# A fitted model's guesses for known or invented materials

Formula, Space group, Functional, Predicted band gap [eV]
Mg2RhTe, F-43m, ML-HSE, 0.0